Estimated by a model fitted to DFT

Calculations on vanadium at an interstitial site complexed with a phosphorus atom occupying a silicon lattice site in 3C-SiC [F-43m, cubic] with ML-estimated DFT-HSE06 (remark: shallow levels aren't counted) yield a transition level below conduction band (+2/+1) of 0.9 eV.
Calculations on the V_O-Cu_i pair in α-Al2O3 [R-3c] with ML-HSE06 yield a binding energy for all-neutral constituents of 2.91 eV.
Calculations on the Ba_Ga-Se_As complex in zinc-blende GaAs with estimated HSE06 yield a charge-neutral pair binding energy of 1.74 eV.
Calculations on a complex of the Br-on-S substitution and a single Li interstitial at nearest-neighbour separation in sphalerite (ZnS) with ML-predicted HSE06 yield a binding energy (positive if they attract) (between neutral defects) of 1.32 eV.
With ML-predicted HSE06, we obtain for a nearest-neighbor pair of a Sr atom occupying a Si site and a Be_Si substitution in α-quartz SiO2 an energy gain upon Be_Si(-1) + Sr_Si(0) → Be_Si–Sr_Si(-1) of 2.88 eV.
With ML-estimated HSE06, we obtain for the Lu_In-O_i complex in bixbyite In2O3 [Ia-3] (remark: shallow levels aren't counted) a +2/+1 charge-state transition energy above the VBM of 0.65 eV.
Calculations on interstitial C next to interstitial H in wurtzite GaN with ML-HSE06 (remark: shallow levels aren't counted) yield a (0/-1) level measured from the valence band maximum of 3.17 eV.
With ML-predicted HSE06, we obtain for the Ag_Hf substitutional defect and S on the O sublattice on neighbouring sites in monoclinic HfO2 [P21/c] (remark: shallow levels aren't counted) a +1/-1 transition level relative to the CBM (downward) of 3.27 eV.
With estimated r2SCAN, we obtain for Ni on interstitial sites in the +2 charge state in zinc-blende ZnSe a long-range migration barrier of 0.53 eV.
Calculations on the Si_Zn-V_Te complex in zinc-blende ZnTe with ML-estimated HSE06 yield a binding energy associated with Si_Zn(-1) + v_Te(0) → Si_Zn–v_Te(-1) of 0.99 eV.
With surrogate HSE06, we obtain for a F_N substitution next to a Si_B substitution in cubic BN a defect-pair binding energy for F_N(0) + Si_B(+1) → F_N–Si_B(+1) of 1.48 eV.
Calculations on migration of interstitial Pd in SnO2 [P42/mnm] (rutile, charge +4) with ML-estimated r2SCAN yield a hopping barrier for long-range diffusion of 1.64 eV.
With surrogate HSE06, we obtain for a nearest-neighbor pair of a Se_O substitution and As substituting for Zr in monoclinic ZrO2 [P21/c] a binding energy for all-neutral constituents of 1.03 eV.
Calculations on the nearest-neighbour pair of Si occupying one Ga site and P substituting for Ga in monoclinic Ga2O3 with ML-HSE06 yield a binding energy of the +3 complex of -0.48 eV.
Calculations on Al on Zr's site next to Si on Zr's site in Hf0.5Zr0.5O2 in hafnia's polar orthorhombic form, with Hf and Zr in alternate (001) planes with ML-predicted HSE06 (remark: shallow levels aren't counted) yield a (+2/+1) level measured from the valence band maximum of 0.57 eV.
With ML-estimated HSE06, we obtain for one Ni atom in an interstitial position adjacent to one In atom in place of a host Zn atom in wurtzite ZnO an energy lowering upon pairing, In_Zn(+1) + Ni_i(0) → In_Zn–Ni_i(+1) of 0.03 eV.
With ML-estimated HSE06, we obtain for a nearest-neighbor pair of an extra, interstitial nickel atom and indium at a carbon site in C [Fd-3m] a pair binding energy (In_C(0) + Ni_i(+1) → In_C–Ni_i(+1)) of 2.02 eV.
Calculations on an iron interstitial beside antimony on the silicon site in silicon with estimated HSE06 yield a binding energy (positive if they attract) (Sb_Si(+1) + Fe_i(+1) → Sb_Si–Fe_i(+2)) of -0.4 eV.
Calculations on the nearest-neighbour pair of W substituting for In and W occupying one In site in InGaZnO4 [P2/m] (an ordered alloy) with ML-HSE06 yield a binding energy (positive if they attract) (Fermi level at mid-gap) of -1.82 eV.
With ML-HSE06, we obtain for Hf on Sr's site next to a vacancy of Ti in tetragonal SrTiO3 (remark: shallow levels aren't counted) a transition level above valence band (+2/-2) of 1.15 eV.
With ML-estimated HSE06, we obtain for the Y_Al substitutional defect and one W atom in place of a host La atom side by side in rhombohedral perovskite LaAlO3 a binding energy (positive if they attract) (W_La(-2) + Y_Al(0) + e⁻ → W_La–Y_Al(-3)) of 0.52 eV.
With ML-estimated HSE06, we obtain for a single Sr atom replacing Si in the first coordination shell of a single Si vacancy in β-Si3N4 (remark: shallow levels aren't counted) a (-1/-2) level measured from the valence band maximum of 2.32 eV.